Predictions of a model fitted to DFT for materials that may not exist:

crystal; space group; system; method; result
Hf3ZrGe2O4; Pmmn; -; ML-vdW-DF-cx; estimated VBM–CBM gap 0.0 eV
monoclinic Y15Ni7BPt7O45; No. 12; vacancy-mediated O self-diffusion, ion charge: -2, path: the easiest; ML-r²SCAN+U on a learned potential's paths; activation energy for migration 1.1 eV